ML-r²SCAN gives a (201) slab of Mo$_{2}$CuAl$_{5}$ (P4/mmm) a meta-GGA (r2SCAN) adsorption energy for *F of -1.45 eV. ML-RPBE predicts that the (130) surface of Ca5YTe6 (C2/m) has a RPBE ΔE$_{ads}$(*O) of -0.82 eV. ML-r²SCAN gives a (10$\bar{1}$2) slab of SmCuIn (P6$_{3}$mc) a meta-GGA (r2SCAN) adsorption energy for *N of -1.56 eV. ML-RPBE gives a (0001) slab of V$_{3}$Zn$_{2}$O$_{12}$ (P3m1) a RPBE adsorption energy of CO of -0.49 eV.